Rough figures, taken from calculations and perturbed at random.

Within the approximate r²SCAN+rVV10 approximation, the interface separation energy for Mn2Au(110) [I4/mmm]/KDyS2(0001) [R-3m] (remark: this method failed a lab check: work of separation) takes the value 0.25 J/m2.
The table lists the approximate r²SCAN+rVV10 work of interfacial separation per unit area for Au(111) on LiYF4(112) (scheelite structure) (remark: this method failed a lab check: a work of adhesion's change between two substrates) as 0.68 J/m2.
For the interface separation energy for MoN(10-10) [P6_3mc]/Fe(100) [Im-3m], the approximate r²SCAN+rVV10 value is about 3.77 J/m2.
Modelling DyH2(111) [Fm-3m]/NbIr3(111) [Pm-3m] with approximate r²SCAN+rVV10, one finds that the interface separation energy is about 2.83 J/m2.
If approximate r²SCAN+rVV10 is used for ScN(100) [Fm-3m]/CdSe(100) [F-43m], the resulting interface separation energy is about 1.2 J/m2.
The approximate r²SCAN+rVV10 value of the work of interfacial separation per unit area for the ZrSi(111) (FeB type)–Tl(0001) interface is about 1.45 J/m2.
Approximate r²SCAN+rVV10 interface separation energy for P63mc BeO(10-10) on P4/nmm BiOF(001): about 1.0 J/m2.
For a system consisting of Pd16S7(110) [I-43m]/Cr2AlC(0001) [P6_3/mmc], the approximate r²SCAN+rVV10 interface separation energy is 3.5 J/m2.
Our approximate r²SCAN+rVV10 estimate of the work of interfacial separation per unit area for the Sc2O3(110) (bixbyite type)–Ag(001) interface (remark: this method failed a lab check: a work of adhesion's change between two substrates) is 1.24 J/m2.
As for Ga2AsP(001) [P-4m2] [zincblende (100)]/Bi2TeO6(010) [Cmce], the interface separation energy with approximate r²SCAN+rVV10 comes out at 1.63 J/m2.
The entry for F-43m ZnS(100) on P-31m PbSb2O6(10-12) records the approximate r²SCAN+rVV10 interface separation energy as about 1.3 J/m2.
The table lists the approximate r²SCAN+rVV10 interface separation energy for AlP(110) [F-43m]/CdTe(110) [F-43m] as about 0.72 J/m2.
Next is La2SiO5(10-1) [P2_1/c]/LaCuOSe(102) [P4/nmm], where approximate r²SCAN+rVV10 puts the interface separation energy at 1.22 J/m2.
